# A fitted model's guesses (not first-principles results)

[ML-r²SCAN+rVV10] P6_3/mmc WSe2 (0001) on Fm-3m SnF3 (111) (remark: this method failed a lab check): work of separation = 0.22 J m⁻²
[ML-r²SCAN with hybrid band edges] amorphous La2Si2O7 on Si (remark: a learned potential made the glass; this method failed a lab check): conduction-band offset ΔEc (La2Si2O7 minus Si) = 2.41 eV
[ML-r²SCAN] SmNb7C3N3 (space group C2/m): shear elastic modulus = 137 GPa
[ML-GGA-PBEsol] Al1 Rh2 Sr2 (011) surface (space group Immm): E_vac − EF = 2.67 eV
[ML-r²SCAN] BaCu2F7 (space group C2/c): estimated energy band gap = 0.05 eV
[ML-r²SCAN with HSE06's shift] a-P–Hf–Nb–O (22.3 at.% P, 5.3 at.% Hf, 1.8 at.% Nb and 70.7 at.% O) (remark: a learned potential made the glass; this method failed a lab check): estimated Tauc bandgap Eg = 4.89 eV
[ML-r²SCAN+rVV10] amorphous In58Sn23Zn19 oxide (remark: a learned potential made the glass): mass per unit volume = 6.65 g cm⁻³
[ML-r²SCAN+rVV10] amorphous Si75Mo13La12 oxide (remark: a learned potential made the glass): mass per unit volume = 3.14 g cm⁻³
[ML-r²SCAN+rVV10 with HSE06 band edges] film of P4_2/mnm Ti2N (110) on P-3m1 BaMg2P2 (10-11), fit 3 (remark: this method failed a lab check): n-SBH = 0.01 eV
[ML-r²SCAN+rVV10] NbSe2/1L-PtS2 contact: rigid work of separation = 0.31 J m⁻²
[ML-r²SCAN and r²SCAN+rVV10] As1 Ba2 Ca1 N1 (space group P2_1/m): low-frequency dielectric constant = 26.0
[ML-r²SCAN] Hf (space group P63/mmc), dilute Ba solute: enthalpy of solution from the pure element = 3.07 eV